Rough figures, taken from calculations and perturbed at random

## alpha-Al2O3 (R-3c), Ga on Al's site
approximate HSE results
(+1/0) donor level above the valence band: -0.2 eV